# Machine-learning estimates

Calculations on the O self-interstitial (O_i) in tetragonal yttrium orthoniobate (YNbO4) (I41/a) with ML-r2SCAN with HSE06 band edges (remark: further charges may be stable) yield a trap level Et − Ev (1+/0) of 1.0 eV.

With ML-r2SCAN with HSE06 band edges, we obtain for the O self-interstitial (O_i) in rhombohedral yttrium monoaluminate (YAlO3) (R-3c) (remark: further charges may be stable) a trap level Et − Ev (1+/0) of 0.8 eV.

With ML-HSE06, we obtain for the Ni self-interstitial (Ni_i) in orthorhombic nickelous sulfate (NiSO4) (Pnma) (remark: further charges may be stable) a trap level Et − Ev (1+/0) of 3.4 eV.

Calculations on Cd-site In (In_Cd) in trigonal ordered Cd0.5Zn0.5Se0.5S0.5 (P3m1) with ML-r2SCAN with HSE06 band edges (remark: further charges may be stable) yield a trap level Et − Ev (1+/0) of 2.0 eV.

With ML-r2SCAN with HSE06 band edges, we obtain for Tb-site vanadium in tetragonal TbSF (P4/nmm) (remark: further charges may be stable; 4f levels left out) a trap level Et − Ev (1+/0) of 0.5 eV.

With ML-HSE06, we obtain for interstitial O in CaSiO3 (P-1) (remark: further charges may be stable) a trap level Et − Ev (1+/0) of 1.1 eV.

Calculations on W on Nb's site in Ag3NbS4 (P-43m) with ML-DD-RSH-CAM (remark: further charges may be stable) yield a trap level Et − Ev (1+/0) of 1.5 eV.

Calculations on O-site N (N_O) in tetragonal dibarium stannate (Ba2SnO4) (I4/mmm) with ML-r2SCAN with HSE06 band edges (remark: further charges may be stable) yield a trap level Et − Ev (1+/0) of 1.2 eV.

Calculations on Bi-site Rh (Rh_Bi) in triclinic Bi23AlGe2O40 (P1) with ML-HSE06 (remark: further charges may be stable) yield a trap level Et − Ev (1+/0) of 0.8 eV.

With ML-r2SCAN with HSE06 band edges, we obtain for Al-site Co (Co_Al) in triclinic Al2SiO5 (P-1) (remark: further charges may be stable) a trap level Et − Ev (1+/0) of 1.4 eV.

Calculations on Tb on Hg's site in Ag4HgGe2S7 (Cc) with ML-HSE06 (remark: further charges may be stable; 4f levels left out) yield a trap level Et − Ev (1+/0) of 1.6 eV.

Calculations on Mg-site Co (Co_Mg) in tetragonal ordered Mg0.25Cd0.25Zn0.5Se (I-42m) with ML-r2SCAN+rVV10 with HSE06 band edges (remark: further charges may be stable) yield a trap level Et − Ev (1+/0) of 0.2 eV.